Estimated by a model fitted to DFT

Formula & System & Theory & Long-range migration barrier [eV] \\
\hline
HfO2 & interstitially diffusing N [-3], polar orthorhombic & ML-estimated r2SCAN & 1.28 \\